Neural-network predictions (not calculations)

* yttrium palladium arsenide (Y<sub>2</sub>Pd<sub>6</sub>As<sub>3</sub>) (P-62m): ML-r2SCAN estimated E<sub>g</sub> 0.0 eV
* SrAg<sub>6</sub>Al<sub>4</sub> intermetallic (P-6m2), (21-30) surface plane: ML-RPBE *CO adsorption energy ΔE from RPBE -0.5 eV